compound; space group; theory; imaginary part of the dielectric constant due to interband transitions at 0.5 eV
ZrMn2Ag6SnPd; F-43m; ML-r2SCAN meta-GGA; 62
Ra2Y2Ni3Ge3Bi2S4; Pmc21; ML-r2SCAN+rVV10; 15
YMg3Nb2Fe2Au14; C2/m; ML-r2SCAN meta-GGA; 92
GaPdCu₂Sc₄; R3̄m; ML-r2SCAN meta-GGA; 69